Estimates from a network trained on simulations (not simulated directly).

formula & space group & case & theory & remark & result \\
\hline
ZrB₁₂/CdS(101̄0) contact & - & - & ML-r2SCAN & - & interfacial energy γ 1.4 J/m² \\
LaYO₂Te & I4mm & - & an ML model of an optimally tuned hybrid with spin-orbit coupling & - & predicted VBM–CBM gap 2.7 eV \\
Rh₂FeSn & P4₂/mmc & (221) surface & ML-r2SCAN & - & specific surface energy 1.7 J/m² \\
Sr3Bi4O9 & R3 & - & ML-r2SCAN0 & - & static dielectric constant ε_0 21 \\
InCa₂Ni₂Pt₇ & R3̄m & Ni–Pt antisite pair, charge: 0 & ML-r2SCAN & - & E_f (close antisite pair) 0.3 eV \\
Y3ErO6 & Cmc21 & - & ML-r2SCAN & - & static dielectric constant ε_0 15 \\
Ta₂FePtSn₂ & I4̄2d & Ta–Sn antisite pair, charge: 0 & ML-r2SCAN & - & E_f (close antisite pair) 2.5 eV \\
Ca₃Mg₆V₃S₄O₈ & Cmm2 & interstitial O (Oᵢ), growth conditions most conducive to defect formation & ML-r2SCAN with HSE06 band edges & further charges may be stable & defect formation enthalpy with the Fermi energy at midgap 1.8 eV \\